ML-DFT-r2SCAN predicts that Fe6NbZn (P4/mmm) has a log moment slope with log volume of 0.91.
ML-DFT-r2SCAN predicts that Al8Fe3Co3Si4W3 (C2/m) has a log moment slope with log volume of 5.95.
ML-DFT-r2SCAN predicts that HgCu$_{2}$(SeO$_{3}$)$_{2}$Br$_{2}$ (Cmcm) has a log moment slope with log volume of 0.04.
ML-r2SCAN+U gives Ti$_{3}$V$_{2}$Sb(NO$_{4}$)$_{6}$ (R3) a log moment slope with log volume of 0.03.
ML-DFT-r2SCAN predicts that V3Au2Ru2 (R-3m) has a log moment slope with log volume of 4.30.
ML-r2SCAN+U gives Ca$_{6}$Ta$_{2}$Nb$_{4}$Fe$_{3}$O$_{24}$ (Pmn2$_{1}$) a log moment slope with log volume of 0.05.
ML-DFT-r2SCAN predicts that PtNbMnPd (P4mm) has a log moment slope with log volume of 0.69.
ML-DFT-r2SCAN predicts that MnC2 (P6/mmm, No. 191) has a log moment slope with log volume of 0.92.
ML-DFT-r2SCAN predicts that Ta$_{4}$Ni$_{4}$WAu (I2$_{1}$2$_{1}$2$_{1}$) has a log moment slope with log volume of 5.82.
ML-DFT-r2SCAN gives YCr$_{2}$CP$_{2}$ (P4/mmm) a log moment slope with log volume of 2.30.
ML-DFT-r2SCAN gives TiCrSmAl (I4/mcm) (remark: 4f moments left out) a log moment slope with log volume of 1.11.
ML-DFT-r2SCAN gives NbSi$_{2}$Ru (Cmcm) a log moment slope with log volume of 4.41.
ML-DFT-r2SCAN predicts that La$_{6}$CoIn$_{2}$C (R-3) has a log moment slope with log volume of 3.77.
ML-DFT-r2SCAN predicts that B$_{3}$Co$_{2}$Ru$_{2}$ (R-3m) has a log moment slope with log volume of 5.51.
ML-r2SCAN+U gives CdGe$_{5}$Mo$_{2}$O$_{12}$ (P312) a log moment slope with log volume of 0.10.
ML-DFT-r2SCAN gives NbNi$_{2}$B$_{4}$ (Immm) a log moment slope with log volume of 4.54.
ML-DFT-r2SCAN gives NiTiO4 (Pnc2) a log moment slope with log volume of 1.13.
ML-DFT-r2SCAN predicts that Mn$_{2}$Pt$_{9}$Ag (P4/mmm) has a log moment slope with log volume of 0.49.
ML-r2SCAN+U gives Ca3Cu8O11 (Pmmn) a log moment slope with log volume of 0.09.
ML-r2SCAN+U predicts that RbFe3(PO4)3 (P-1) has a log moment slope with log volume of 0.01.
ML-r2SCAN+U predicts that BaCu$_{6}$O$_{4}$ (Pnna) has a log moment slope with log volume of 0.21.
ML-DFT-r2SCAN gives Hf$_{12}$VIn$_{2}$Fe (Pm-3) a log moment slope with log volume of 1.78.
ML-DFT-r2SCAN gives Ac$_{2}$FeNi$_{3}$Ge$_{4}$ (P-4m2) a log moment slope with log volume of 0.79.
ML-DFT-r2SCAN predicts that CsNi$_{5}$Ge$_{3}$ (P4/mmm) has a log moment slope with log volume of 2.38.
ML-DFT-r2SCAN predicts that Zr$_{8}$Ti$_{4}$Mn$_{3}$Cu$_{6}$Au$_{3}$ (Pmm2) has a log moment slope with log volume of 1.76.
ML-r2SCAN+rVV10 predicts that Cu$_{6}$RhSb$_{2}$ (P-62m) has a log moment slope with log volume of 3.32.
ML-DFT-r2SCAN predicts that Hf$_{3}$Ta$_{2}$Co$_{4}$Pt$_{5}$ (I4/mmm) has a log moment slope with log volume of 1.77.
ML-DFT-r2SCAN gives W$_{3}$Ni$_{4}$Pt$_{2}$ (C2/m) a log moment slope with log volume of 7.04.
ML-DFT-r2SCAN predicts that Rb2Gd4Cu4O9 (R-3m) has a log moment slope with log volume of 0.00.
ML-DFT-r2SCAN predicts that Co4NiGa5 (P4/mmm) has a log moment slope with log volume of 2.41.
ML-r2SCAN+U+rVV10 gives Mn$_{8}$WSi$_{15}$O$_{40}$ (P-1) a log moment slope with log volume of 0.03.